Estimates, from a fitted model

# ML-estimated bulk modulus B [GPa]; ML-estimated thermal conductivity [W/mK]; ML-estimated melting point [kelvin]; ML-estimated shear modulus [gigapascals]
LuMn6Ga0.6Ge5.4 125, 3.98, 1412, 82
LaMn0.9Ga0.1O3 137, 4.59, 2005, 65
LaInGa2Pt5 149, 18.3, 1541, 47.4
CuHg 92, 84, 791, 20.0
cubic Fe3Y2(GeO4)3 (space group Ia-3d) 146, 3.29, 1698, 61
As0.67P0.33 33.6, 8.7, 888, 25.7
HfB1.96Ni0.04O5 215, 7.9, 1717, 122
Ti2Mn 129, 21.1, 1622, 54
Sc0.49Fe1.51TiO5 188, 4.29, 1759, 79
SbPSe3 28.4, 0.95, 730, 13.2
AlO4RbSi 54, 2.46, 1587, 34.4
Ta2Cu4WO12 104, 2.52, 1583, 55
SrSi0.024Sn0.456Pd3 99, 26.8, 1525, 34.5
Ru3Sn 232, 21.5, 1906, 88
C2GaTi3 175, 30.0, 2293, 127
RbBaF3 38.0, 1.89, 1299, 17.4
Mn2Bi4O13 115, 3.75, 1254, 61
AlCr2Ga 129, 10.1, 1423, 74
NiBi2O4 66, 2.00, 1324, 30.3
ScZr3P2 126, 18.2, 2345, 81
CuAgAu2 148, 191, 1156, 34.8
Sm2Dy4Pd2O13 167, 2.08, 2131, 75
Al3ZnO 90, 29.3, 1051, 48.9
Mn2.43Fe0.47Ca0.12Al1.98Si0.6Sn2.4O12 169, 3.10, 1714, 77